Surrogate-model predictions

Formula  Functional  Remark  Work of separation [J/m²]
Ag (100)/Ba2OTe (001) junction  ML-estimated r²SCAN+rVV10  this method failed a lab check: work of separation  0.63
KErS2 (10-14)/CaP (10-10) junction  ML-estimated r²SCAN+rVV10  -  0.83
Fm-3m Co2FeAl(100) on Fm-3m Ir(111)  ML-estimated r²SCAN+rVV10  -  5.07
Ni3C (01-12)/Zr2Ni (110) junction  ML-estimated r²SCAN+rVV10  -  4.98